{"compound": "C4H2N3O4Rb", "space_group": "P21/c", "system": "C and Rb on each other's sites, charge: 0", "method": "ML-r2SCAN meta-GGA", "energy cost of swapping two nearby atoms [eV]": 4.7}
{"compound": "SrNiGe", "space_group": "Pnma", "system": "Ge and Ni on each other's sites, charge: 0", "method": "ML-r2SCAN meta-GGA", "energy cost of swapping two nearby atoms [eV]": 1.8}
{"compound": "ScTaGe", "space_group": "I4/mmm", "system": "Sc and Ta on each other's sites, charge: 0", "method": "ML-r2SCAN meta-GGA", "energy cost of swapping two nearby atoms [eV]": 0.6}
{"compound": "Cs₃Tl(SeO₄)₂", "space_group": "P3̄m1", "system": "Cs–O exchange defect, charge: 0", "method": "ML-r2SCAN meta-GGA", "energy cost of swapping two nearby atoms [eV]": 4.1}
{"compound": "YAu4P2", "space_group": "P42/mnm", "system": "Y and Au on each other's sites, charge: 0", "method": "ML-r2SCAN meta-GGA", "energy cost of swapping two nearby atoms [eV]": 2.3}
{"compound": "Mg₇IrF₁₂", "space_group": "Cmmm", "system": "F–Mg exchange defect, charge: 0", "method": "ML-r2SCAN meta-GGA", "energy cost of swapping two nearby atoms [eV]": 4.0}
{"compound": "Ba₄RhAu₂", "space_group": "C2/m", "system": "Au–Ba exchange defect, charge: 0", "method": "ML-r2SCAN meta-GGA", "energy cost of swapping two nearby atoms [eV]": 2.6}
{"compound": "FeTi₂O₂(VO₄)₂", "space_group": "P2₁/c", "system": "Fe–Ti exchange defect, charge: 0", "method": "ML-r²SCAN+U", "energy cost of swapping two nearby atoms [eV]": 0.5}